Surrogate-model predictions

According to surrogate r2SCAN+rVV10, an orthorhombic PdSe₂(001)/hexagonal SrCuAs(10-10) junction has an interfacial work of separation of 0.9 J/m^2.

According to surrogate r2SCAN+rVV10, a CuAu-I-type MnPt(101)/rhombohedral AgInO₂(11-20) junction (remark: this method failed a lab check: work of separation) has an interfacial work of separation of 1.8 J/m^2.

According to surrogate r2SCAN+rVV10, Pm-3m NiAl(110) on P63/mmc Ti2GaN(0001) has an interfacial work of separation of 4.4 J/m^2.

According to surrogate r2SCAN+rVV10, a hexagonal Nb₂AlC(0001)/cubic SrSe(100) junction (remark: this method failed a lab check: work of separation) has an interfacial work of separation of 1.4 J/m^2.

At the surrogate r2SCAN+rVV10 level, an orthorhombic Zr₂Se(100)/t-HfO₂(100) junction (remark: this method failed a lab check: work of separation) shows an interfacial work of separation of 1.4 J/m^2.

According to surrogate r2SCAN+rVV10, Ta(110) on CoSi2(111) (fluorite structure) (remark: this method has passed no lab check, and failed one on pairs that react) has an interfacial work of separation of 4.4 J/m^2.

According to surrogate r2SCAN+rVV10, a tetragonal AgGaSe₂(101)/cuprite Cu₂O(110) junction has an interfacial work of separation of 1 J/m^2.

According to surrogate r2SCAN+rVV10, a B2 NdZn(100)/chalcopyrite AgGaTe₂(110) junction (remark: this method failed a lab check: work of separation) has an interfacial work of separation of 1.9 J/m^2.

According to surrogate r2SCAN+rVV10, Im-3m Na(110) on R-3 YI3(0001) (remark: this method failed a lab check: work of separation) has an interfacial work of separation of 0.2 J/m^2.

According to surrogate r2SCAN+rVV10, a hexagonal Ho(0001)/orthorhombic Ni₂Si(001) junction has an interfacial work of separation of 3.9 J/m^2.

At the surrogate r2SCAN+rVV10 level, P-6m2 NbN(10-11) on R-3m NaLuS2(0001) (remark: this method failed a lab check: work of separation) shows an interfacial work of separation of 0.8 J/m^2.

At the surrogate r2SCAN+rVV10 level, Ce(111) bonded to SiO₂(100) (rutile type) (remark: this method failed a lab check: a work of adhesion's change between two substrates) shows an interfacial work of separation of 1.3 J/m^2.

According to surrogate r2SCAN+rVV10, a γ-Ni(111)/W5Si3-type V₅Si₃(110) junction has an interfacial work of separation of 4.6 J/m^2.

At the surrogate r2SCAN+rVV10 level, Ir(111) bonded to antifluorite-structured Li₂O(111) (remark: this method failed a lab check: a work of adhesion's change between two substrates) shows an interfacial work of separation of 0.8 J/m^2.

According to surrogate r2SCAN+rVV10, an orthorhombic V₃B₄(001)/tetragonal AlInP₂(100) [zincblende (110)] junction (remark: this method failed a lab check: work of separation) has an interfacial work of separation of 3 J/m^2.

According to surrogate r2SCAN+rVV10, an orthorhombic SrGd₂O₄(100)/rhombohedral BaSiF₆(11-20) junction has an interfacial work of separation of 0.4 J/m^2.

At the surrogate r2SCAN+rVV10 level, a hexagonal TaSi₂(10-10)/D03 Fe₃Si(110) junction shows an interfacial work of separation of 3.6 J/m^2.

According to surrogate r2SCAN+rVV10, a tetragonal NbPd₃(112)/hexagonal close-packed Os(0001) junction has an interfacial work of separation of 5.4 J/m^2.

At the surrogate r2SCAN+rVV10 level, a hexagonal Zr(10-10)/hexagonal Nb₃Se₄(10-10) junction shows an interfacial work of separation of 2.2 J/m^2.

According to surrogate r2SCAN+rVV10, a body-centered cubic Nb(110)/tetragonal AgGaSe₂(101) junction (remark: this method failed a lab check: work of separation) has an interfacial work of separation of 2.5 J/m^2.

According to surrogate r2SCAN+rVV10, a cubic FeSi(110)/orthorhombic perovskite GdGaO₃(100) junction has an interfacial work of separation of 1.4 J/m^2.

According to surrogate r2SCAN+rVV10, Pnma HfSi(001) on I4/mcm Ir3Si(101) has an interfacial work of separation of 4 J/m^2.

At the surrogate r2SCAN+rVV10 level, a γ-Ni(100)/orthorhombic SrSnO₃(101) junction (remark: this method failed a lab check: work of separation) shows an interfacial work of separation of 2.3 J/m^2.

According to surrogate r2SCAN+rVV10, a cubic NdSe(100)/orthorhombic BaZnOS(010) junction (remark: this method failed a lab check: work of separation) has an interfacial work of separation of 0.7 J/m^2.

At the surrogate r2SCAN+rVV10 level, Li(110) on Li-ended LiAlO2(101) (γ-LiAlO2 structure) (remark: this method failed a lab check: a work of adhesion's change between two substrates) shows an interfacial work of separation of 0.9 J/m^2.

According to surrogate r2SCAN+rVV10, a rhombohedral PdCoO₂(0001)/rhombohedral MgB₉N(0001) junction (remark: this method failed a lab check: work of separation) has an interfacial work of separation of 5.3 J/m^2.

According to surrogate r2SCAN+rVV10, an orthorhombic HfSi₂(010)/tetragonal PdS(101) junction (remark: this method failed a lab check: work of separation) has an interfacial work of separation of 2.6 J/m^2.

At the surrogate r2SCAN+rVV10 level, a tetragonal Nb₄N₅(100)/monoclinic MgV₂O₆(10-1) junction (remark: this method failed a lab check: work of separation) shows an interfacial work of separation of 1.7 J/m^2.

At the surrogate r2SCAN+rVV10 level, a hexagonal MoP(0001)/hexagonal BaNiO₃(10-10) junction (remark: this method failed a lab check: work of separation) shows an interfacial work of separation of 2.7 J/m^2.

At the surrogate r2SCAN+rVV10 level, a rhombohedral GeSb₂Te₄(0001)/tetragonal CsAuCl₃(112) junction shows an interfacial work of separation of 0.2 J/m^2.

At the surrogate r2SCAN+rVV10 level, a tetragonal CuAl₂(110)/face-centered cubic Pt(111) junction shows an interfacial work of separation of 5 J/m^2.

According to surrogate r2SCAN+rVV10, a face-centered cubic Au(111)/tetragonal Ba₂ZrO₄(110) junction (remark: this method failed a lab check: work of separation) has an interfacial work of separation of 0.9 J/m^2.